formula & space group & theory & crystallographic density D$_x$ [g cm⁻³] \\
\hline
Li13Sn5 & P-3m1 & ML-DFT (r2SCAN) & 3.41 \\
orthorhombic AgSc(SeO$_3$)$_2$ & Pnma, no. 62 & ML-DFT (r2SCAN) & 4.62 \\
trigonal Zr$_2$NH & P$\bar{3}$m1, no. 164 & ML-DFT (r2SCAN) & 6.70 \\
monoclinic Ni$_{12}$Te$_3$Ga$_2$ & P2/m, no. 10 & ML-r²SCAN+rVV10 & 8.83 \\